Machine-learning estimates, not calculations

Calculations on hexagonal TaSi$_{2}$(10-10) on orthorhombic Na$_{2}$PtO$_{2}$(001) with ML-predicted r2SCAN+rVV10 (remark: this method failed a lab check: work of separation) yield an ideal work of separation of 1.73 J m⁻².